Q: What does ML-r2SCAN give for a-SiO₂/a-HfO₂ (oxide layer: 50% Ti + 50% Sr) (remark: a learned potential made the glass; this method failed a lab check; the HfO2 is largely crystalline)?
A: The Vt shift is -0.64 V.

Q: What does ML-r2SCAN give for glassy Ta–Zn–Zr–O (20.8 at.% Ta, 7.8 at.% Zn, 3.9 at.% Zr and 67.5 at.% O) (remark: a learned potential made the glass)?
A: The εs is 19.

Task: estimate the ML-r2SCAN result for KVGeS₅ [P1̄].
Answer: effective mass of electrons 1.7 mₑ

Q: What does ML-r2SCAN give for RhAs₄ [I4/m]?
A: The Drude plasma energy ħΩ_p is 3.6 eV.

Task: estimate the ML-PBEsol result for the (130) surface of La2Sn4Al3 [Cmce].
Answer: work function 3.9 eV

Task: estimate the ML-r2SCAN with HSE06 band edges result for the point defect Al_Mg in Mg₂Ti₃O₈ [P6₃mc] (defect formation energy minimized over growth conditions) (remark: further charges may be stable).
Answer: defect formation energy with EF halfway between the VBM and CBM -1.7 eV

Q: What does ML-r2SCAN give for PtGe2O6 [C2]?
A: The estimated electronic band gap is 2.4 eV.

Task: estimate the ML-r2SCAN result for Ir₃Lu/amorphous silica (remark: a learned potential made the glass).
Answer: unrelaxed work of adhesion 1.6 J m-2

Q: What does ML-HSE06+SOC give for the junction between InₓGa₁₋ₓAs (x = 0.5) and gallium arsenide on a (110) InAs substrate (remark: this method failed a lab check)?
A: The CBO (GaAs relative to In₀.₅Ga₀.₅As) is 0.0 eV.

Task: estimate the ML-r2SCAN+rVV10 with HSE06 band edges result for the point defect C_O in Na₂Ti₄O₉ (sodium tetratitanate) [P2₁/m] (remark: further charges may be stable).
Answer: (1+/0) CTL above the VBM 3.2 eV

Q: What does ML-r2SCAN give for SrP₂ [C2/c] (remark: without LO-TO splitting)?
A: The highest phonon wavenumber at q = 0 (without LO–TO splitting) is 430 cm^-1.

Q: What does ML-HSE06 give for Hg2Cd3Se5 [Imm2]?
A: The estimated electronic band gap is 0.7 eV.